A fitted model's guesses for possibly hypothetical materials:

We ran ML-HSE06 hybrid DFT on KVO(As2O7) (P21/c, #14) and found that its estimated band gap is 3.91 eV.

We ran ML-HSE06 hybrid DFT on a substitutional potassium impurity at the zinc site in Zn₂Si₂As₃P (#5) (remark: further charges may be stable) and found that its trap level E_t − E_v (0/-) is 0.36 eV.

We ran ML-vdW-DF3-opt2 on In3Pb4 (P-3m1) and found that its estimated band gap is 0.00 eV.

When Zn-Hf-Al-O glass (cation ratio Zn:Hf:Al = 61:22:17) is calculated with ML-r2SCAN meta-GGA (remark: a learned potential made the glass), the DC dielectric constant is 13.8.

When bilayer CoI2 is calculated with ML-r2SCAN+rVV10 (remark: this method failed a lab check), the work of adhesion (W_ad) is 0.217 J m-2.

When BaY2Te4 (Cmcm, #63) is calculated with ML-r2SCAN and r2SCAN+rVV10, the static dielectric constant ε_0 is 17.2.

We ran ML-DFT (PBEsol) on Ti8Sn2HgC5S10 (Cm, #8) and found that its bulk resistivity at room temperature is 48 μΩ-cm.

When Ca2Ir3CuAs4 (P-4m2) is calculated with ML-r2SCAN meta-GGA, the formation energy is -0.61 eV atom⁻¹.

When Cu(001) on a LaScO3(001) (orthorhombic perovskite structure) substrate is calculated with ML-r2SCAN+rVV10 with HSE06 band edges, the barrier height Φ_Bn is 2.35 eV.

When the Ti4ON (013) surface (P2/m, #10) is calculated with ML-r2SCAN meta-GGA, the surface energy is 2.15 J m-2.

When SrBe2Si2O7 (Pmn21, #31) is calculated with ML-r2SCAN meta-GGA, the B_0 is 103 GPa.

We ran ML-r2SCAN+rVV10 on amorphous W39Y31Zr30 oxide (remark: a learned potential made the glass) and found that its Young modulus is 78 GPa.